Machine-learning estimates, not calculations

surrogate HSE06 predicts that Au in interstitial configuration, q = +1 in HfO2 (polar orthorhombic) has a migration energy of 1.27 eV.
estimated HSE06 gives the nearest-neighbour pair of a single Li atom replacing Zr and substitutional La on the Zr site in monoclinic ZrO2 (remark: shallow levels aren't counted) a 0/-1 thermodynamic level (from VBM) of 1.13 eV.
ML-HSE06 predicts that the Sc_Al-Ta_Al complex in α-Al2O3 has a pair binding energy (Sc_Al(0) + Ta_Al(+1) → Sc_Al–Ta_Al(+1)) of 0.31 eV.
surrogate HSE06 gives Hf on Ga's site next to interstitial Be in wurtzite GaN a binding energy for Hf_Ga(+1) + Be_i(+2) + 2 e⁻ → Hf_Ga–Be_i(+1) of -0.18 eV.